ML estimates for real and hypothetical materials (not first-principles results)

β-Al1.5Ga0.5O3/β-AlIn0.5Ga0.5O3 on β-Ga2O3(−201) by an ML model of a dielectric-dependent hybrid + SOC (remark: this method failed a lab check) => CBO (β-AlIn0.5Ga0.5O3 relative to β-Al1.5Ga0.5O3) -0.93 eV
Pnnm Ti2Se(110) on Fdd2 Au2O3(110) by ML-r2SCAN+rVV10 with HSE06 band edges (remark: this method failed a lab check) => n-type barrier height 1.13 eV
ML BiOCl supported on Sb(0001) by ML-r2SCAN+rVV10 with HSE06 band edges (remark: this method failed a lab check) => n-type barrier height -0.04 eV
cubic BeCr2S4 (Fd-3m, No. 227), (310) surface plane by ML-r2SCAN meta-GGA => surface energy σ 0.99 J m-2
cubic LaCo3Cr4O12 (Im-3, No. 204), at a temperature of 300 K by ML-r2SCAN+U => isotopically pure κph 17.4 W/(m·K)
CaAg2GeSe4 (P-42m), Ge on Ag's site by ML-r2SCAN with HSE06 band edges (remark: further charges may be stable) => (0/−1) charge transition level above the VBM 1.01 eV
Ti5Rh3 on AlAs(001) by ML-r2SCAN with HSE06 band edges (remark: this method failed a lab check) => n-type barrier height 0.78 eV
monoclinic AlPSe3S (P2_1/c, No. 14) by ML-r2SCAN+rVV10 (remark: without LO-TO splitting) => maximum zone-center phonon frequency (no LO-TO splitting) 547 cm-1
a-Cu66Ir34 (at.%) by ML-r2SCAN meta-GGA (remark: a learned potential made the glass) => energy of formation ΔEf 0.16 eV per atom
Zr0.9Sc0.1O1.67N0.19–GaN interface by ML-r2SCAN with hybrid band edges (remark: a learned potential made the glass; this method failed a lab check) => CBO (Zr0.9Sc0.1O1.67N0.19 minus GaN) 1.09 eV
W(110) on top of YVO4(100) by ML-r2SCAN+rVV10 (remark: this method failed a lab check) => interfacial cleavage energy 1.44 J m-2
Cr2AlC(0001) on a 4H SiC(10-10) substrate, fit 3 by ML-r2SCAN+rVV10 (remark: this method failed a lab check) => work of separation (WoS) 4.23 J m-2
rhombohedral RhSiSe3 (R-3, No. 148), (0001) surface plane by ML-r2SCAN+rVV10 => ionization potential 5.67 eV
hexagonal LiGa(HPO3)2 (P6_3mc, No. 186) by ML-HSE06 hybrid DFT => high-frequency dielectric constant ε∞ 2.55
monoclinic ScBi2BO6 (C2/c, No. 15) by ML-r2SCAN meta-GGA => formation enthalpy -2.21 eV per atom
amorphous Si56Al44 oxide by ML-HSE06 hybrid DFT (remark: a learned potential made the glass) => estimated bandgap energy with band tails included 5.78 eV